{"formula": "Cu₂GeO₅", "sg": "#15", "xc": "ML-r2SCAN", "electronic contribution to the dielectric constant": 10}